Estimated by a model fitted to DFT

We ran surrogate HSE06 on Cd incorporated on the La sublattice next to Ge incorporated on the La sublattice in A-type La$_2$O$_3$ and found that its binding energy E$_b$ (energy cost of separating the pair) for Cd$_{\mathrm{La}}$ (q = -1) + Ge$_{\mathrm{La}}$ (q = +1) → (Cd$_{\mathrm{La}}$-Ge$_{\mathrm{La}}$) (q = 0) is 0.44 eV.

When an Al substitutional next to a Cl substitutional in Si is calculated with ML-HSE06 (remark: shallow levels aren't counted), the trap level E$_t$ − E$_v$ (0/1+) is 0.88 eV.

When Zr incorporated on the W sublattice next to an interstitial N atom in 2H-WSe$_2$ (space group P6$_3$/mmc) is calculated with surrogate HSE06, the binding energy E$_b$ (energy cost of separating the pair) for neutral pair from neutral constituents is 2.16 eV.

We ran ML-HSE06 on La incorporated on the Hf sublattice next to W incorporated on the Zr sublattice in HfZrO$_4$ (space group Pc) (alloy in an ordered configuration) (remark: shallow levels aren't counted) and found that its trap depth E$_c$ − E$_t$ (3-/2-) is 0.49 eV.

When Ba incorporated on the Ga sublattice next to a native Ga interstitial in GaN is calculated with ML-estimated HSE06, the binding energy E$_b$ (energy cost of separating the pair) for neutral pair from neutral constituents is 3.32 eV.

When P incorporated on the O sublattice next to a missing Be atom in wurtzite BeO is calculated with ML-HSE06, the binding energy E$_b$ (energy cost of separating the pair) for P$_{\mathrm{O}}$ (q = +2) + v$_{\mathrm{Be}}$ (q = 0) → (P$_{\mathrm{O}}$-v$_{\mathrm{Be}}$) (q = +2) is 6.14 eV.

We ran ML-estimated r²SCAN on Ge$_{\mathrm{i}}$ migration in α-quartz SiO$_2$ (4+ charge state) and found that its migration barrier is 0.66 eV.

When Cr migration by the interstitial mechanism in TiO2 (space group I41/amd) (anatase, charge +2) is calculated with surrogate HSE06, the migration barrier is 1.1 eV.

We ran surrogate HSE06 on Br$_{\mathrm{i}}$ migration in bixbyite Sc$_2$O$_3$ (3+ charge state) and found that its migration barrier is 2.08 eV.

When He migration by the interstitial mechanism in ZnTe (space group F-43m) (zinc-blende, charge 0) is calculated with ML-estimated r²SCAN, the migration barrier is 0.66 eV.

We ran ML-predicted HSE06 on C incorporated on the Al sublattice next to a native N interstitial in AlN and found that its binding energy E$_b$ (energy cost of separating the pair) for C$_{\mathrm{Al}}$ (q = +1) + N$_{\mathrm{i}}$ (q = +1) → (C$_{\mathrm{Al}}$-N$_{\mathrm{i}}$) (q = +2) is 1.51 eV.

When Cl incorporated on the O sublattice next to I incorporated on the O sublattice in m-ZrO$_2$ is calculated with ML-estimated HSE06 (remark: shallow levels aren't counted), the trap level E$_t$ − E$_v$ (2-/1-) is 5.11 eV.

When Sr incorporated on the Mg sublattice next to Zr incorporated on the Mg sublattice in MgO is calculated with estimated HSE06 (remark: shallow levels aren't counted), the trap level E$_t$ − E$_v$ (0/1+) is 5.45 eV.

We ran ML-predicted HSE06 on Ge incorporated on the C sublattice next to Nb incorporated on the C sublattice in 4H-SiC (remark: shallow levels aren't counted) and found that its trap level E$_t$ − E$_v$ (0/1+) is 2.52 eV.

When Sb incorporated on the Mo sublattice next to Se incorporated on the S sublattice in 2H-MoS$_2$ (space group P6$_3$/mmc) is calculated with ML-predicted HSE06, the binding energy E$_b$ (energy cost of separating the pair) for E$_F$ at the CBM is -0.06 eV.

When Be incorporated on the Hf sublattice next to F incorporated on the O sublattice in monoclinic HfO$_2$ is calculated with ML-HSE06 (remark: shallow levels aren't counted), the trap level E$_t$ − E$_v$ (1+/2+) is 0.44 eV.

We ran ML-HSE06 on F incorporated on the O sublattice next to Na incorporated on the Si sublattice in HfSiO$_4$ (space group I4$_1$/amd) and found that its binding energy E$_b$ (energy cost of separating the pair) for neutral pair from neutral constituents is 6.72 eV.

We ran ML-HSE06 on S incorporated on the O sublattice next to an interstitial Li atom in sapphire (Al$_2$O$_3$) and found that its binding energy E$_b$ (energy cost of separating the pair) for E$_F$ at the CBM is 0.6 eV.

We ran ML-estimated HSE06 on Ga incorporated on the W sublattice next to Li incorporated on the W sublattice in 2H-WS$_2$ (remark: shallow levels aren't counted) and found that its trap depth E$_c$ − E$_t$ (1-/0) is 1.18 eV.

We ran ML-HSE06 on a Zn substitutional next to an interstitial H atom in Ge and found that its binding energy E$_b$ (energy cost of separating the pair) for E$_F$ at the VBM is 1.1 eV.

When interstitial vanadium diffusion in fluorite-type CaF$_2$ (neutral charge state) is calculated with ML-r²SCAN, the migration barrier is 1.22 eV.

When P incorporated on the O sublattice next to Y incorporated on the Sn sublattice in rutile SnO$_2$ (space group P4$_2$/mnm) is calculated with ML-estimated HSE06 (remark: shallow levels aren't counted), the trap level E$_t$ − E$_v$ (0/2+) is 2.1 eV.

We ran ML-predicted r²SCAN on Fe migration by the vacancy mechanism in In2O3 (space group Ia-3) (bixbyite, on In's site, paired with a vacancy of In, charge -4) and found that its migration barrier is 1.87 eV.

We ran ML-HSE06 on Cd on Ga's site next to interstitial F in InGaZnO4 (space group P2/m) (an ordered alloy) (remark: shallow levels aren't counted) and found that its trap level E$_t$ − E$_v$ (2-/1-) is 1.35 eV.